Rb4BeBP3 (R-3m, #166), temperature: 300 | ML-DFT (r2SCAN) | average lattice thermal conductivity κ_L at 300 K without isotope scattering (Boltzmann transport equation, r2SCAN) 0.94 W m⁻¹ K⁻¹
a-C34Si31N26H9 (mass density 2.686 g cm⁻³) | ML-DFT (r2SCAN) (remark: a learned potential made the glass) | static k value 9.7